These calculated values have been blurred a little, so none is exact

4H-carborundum, missing C atom complexed with vanadium on the Si site by approximate HSE06 hybrid DFT -> pairing energy (> 0 is attractive) for vanadium_Si^0 + v_C^+1 -> (vanadium_Si-v_C)^+1 1.94 eV
monoclinic zirconium oxide, Sr_Zr-N_O associate by approximate HSE06 hybrid DFT -> pairing energy (> 0 is attractive) for N_O^-1 + Sr_Zr^-2 -> (N_O-Sr_Zr)^-3 -1.02 eV